Machine-learning estimates, not calculations

Formula & Symmetry & System & Theory & Remark & Result \\
\hline
θ-Al2O3 & C2/m & N on O's site next to interstitial Mn & ML-predicted hybrid DFT (HSE06) & shallow levels aren't counted & (+2/+1) double donor level below the conduction band 4.39 eV \\
m-HfO₂ & - & potassium–carbon defect pair (Kᵢ–Cᵢ) & estimated hybrid DFT (HSE06) & shallow levels aren't counted & (+3/+2) triple donor level below the conduction band 3.02 eV \\